Estimated by a model fitted to DFT

α-Pt2Si (112) on a hexagonal palladium silicide (10-10) substrate by estimated r2SCAN+rVV10 => ideal work of separation 2.99 J/m2
orthorhombic YGe (001) on an orthorhombic titanium monosilicide (110) substrate by estimated r2SCAN+rVV10 => ideal work of separation 2.02 J/m2